Estimates for ideal, clean interfaces

formula; method; remark; work of separation [J/m²]
Fm-3m Cu (100) on top of R-3m KErS2 (0001); ML-r2SCAN+rVV10; this method failed a lab check: work of separation; 0.36
Im-3m W (111) on top of I4/mmm TaNi2 (112); ML-r2SCAN+rVV10; -; 5.21
P6_3/mmc Mg (0001) on top of Fddd TiGe2 (010); ML-r2SCAN+rVV10; -; 1.45
Pnma BaCl2 (001) on top of C2/c PrNbO4 (22-1); ML-r2SCAN+rVV10; -; 0.8
Im-3m Cs (100) on top of Fm-3m Rb2Te (110); ML-r2SCAN+rVV10; this method failed a lab check: work of separation; 0.19
Fd-3m LuRh2 (111) on top of Fm-3m Ac (111); ML-r2SCAN+rVV10; -; 3.5
P6_3/mmc Re (10-11) on top of I4_1/amd HfSiO4 (110); ML-r2SCAN+rVV10; this method failed a lab check: work of separation; 1.68
I4/mmm Y2BiO2 (001) on top of R-3m KPrS2 (10-14); ML-r2SCAN+rVV10; this method failed a lab check: work of separation; 0.9
Cmcm Pd3Te2 (110) on top of Im-3m Fe (100); ML-r2SCAN+rVV10; -; 2.7
Ccce AuSn4 (010) on top of Pnma BiF3 (010); ML-r2SCAN+rVV10; this method failed a lab check: work of separation; 0.3
Fm-3m PtIn2(110) on Fm-3m Al(110); ML-r2SCAN+rVV10; -; 1.82
P6/mmm ScB2 (10-11) on top of I4/mmm VNi3 (101); ML-r2SCAN+rVV10; -; 4.52
I4/mmm ZrAl3 (001) on top of I4/mmm Pt2Si (100); ML-r2SCAN+rVV10; -; 3.61
TiAl (101) in contact with ZrC (110) (rock salt type); ML-r2SCAN+rVV10; this method has passed no lab check, and failed one on pairs that react; 3.91
P6_3/mmc Ru (0001) on top of Pm-3m ScPd3 (110); ML-r2SCAN+rVV10; -; 3.69
Pm-3m YZn(100) on P-1 HfZrO4(101) [baddeleyite (-101)]; ML-r2SCAN+rVV10; this method failed a lab check: work of separation; 1.76
P4_12_12 Ti5Si4 (100) on top of Fddd TiGe2 (010); ML-r2SCAN+rVV10; -; 2.65
Fm-3m InTe (110) on top of F-43m AlSb (110); ML-r2SCAN+rVV10; this method failed a lab check: work of separation; 0.91
Fm-3m Al (110) on top of P6_3/mmc Tl (10-11); ML-r2SCAN+rVV10; -; 1.08
Fd-3m YPt2 (110) on top of P2/c InTaO4 (110); ML-r2SCAN+rVV10; this method failed a lab check: work of separation; 2.75
P63mc CdBr2(0001) [4H polytype] on R-3m NaHF2(01-12); ML-r2SCAN+rVV10; -; 0.17
Pm-3m MgAg (100) on top of F-43m InP (110); ML-r2SCAN+rVV10; this method failed a lab check: work of separation; 1.3
R32 Ni3S2 (10-11) on top of P6_3/mmc Ti2AlN (0001); ML-r2SCAN+rVV10; -; 3.79
Fd-3m HfW2 (111) on top of Pm-3m HoMg (100); ML-r2SCAN+rVV10; -; 3.74